Calculated results with some random noise added

## molybdenite (MoS2) (P63/mmc), nitrogen in place of one sulfur atom next to phosphorus substituting for sulfur
approximate HSE06 results
remark: N_S–P_S(-2) has its parts in two layers
binding energy when E_F lies at the conduction band's bottom: -0.13 eV